Machine-learning estimates, not calculations

{"compound": "WC(10-11)/Co2Si(100) stack", "method": "surrogate r2SCAN+rVV10", "work of separation [J m-2]": 5.6}
{"compound": "Pm-3m ZrRh3(110) on Pnma SrH2(100)", "method": "surrogate r2SCAN+rVV10", "remark": "this method failed a lab check: work of separation", "work of separation [J m-2]": 2.3}